Estimates, from a fitted model

Columns: ML-estimated band-gap energy [eV]; ML-estimated bulk modulus B [GPa]
SnAsSe3 = 1.32 28.1
B(IO3)3 [P63] = 3.87 30.9
CuTi1.25Sn0.75S4 = 0.49 62
Sn0.59Ge0.41Te = 0.44 33.6
NaVS3 = 1.29 24.0
BaSbNi0.05Cu0.95 = 0.75 49.4
Eu3La4O9 = 2.01 95
BaCuSbSe2.25S0.75 = 1.54 35.7
VZn2Bi0.25Y0.75O6 = 2.80 107
K2HfBr6 [Fm-3m] = 3.87 14.3
Al0.85In0.15N = 4.56 187
Li0.3Na0.7H6NO6 = 4.47 19.4
BaFe1.79Se2.92S0.08 = 0.22 32.1
BaMg2Fe(VO4)3 = 1.93 89
TaMn2CrO6 = 2.48 183
Rb2NiGe3Se8 = 1.62 20.7
BaZr0.97Hf0.03TeO6 = 3.95 86
NdV2LaO8 = 3.42 107
Sr2In2Se5 = 2.17 40.6
Zn3Al0.08P1.92 = 1.47 74
Co2.93Zn0.07O4 = 1.69 225
Rb2Cd0.11Hg5.89S7 = 1.60 37.2
Cu3NbS1.9Se2.1 = 2.26 42.0
Cd0.75In1.47Ga0.63Ag0.2Te4 = 1.06 29.4
MgSnP2 = 1.92 63
RbLaGeS4 = 3.44 24.0
Rb3La3Mg2Te6S2 = 2.48 24.2
K2Pt(IO3)6 = 2.41 29.7
InSb2Te4I = 0.75 29.9
Re3N7 = 1.26 171
TlSrAsS4 = 2.24 27.5
GaSe0.4S0.6 = 2.35 33.1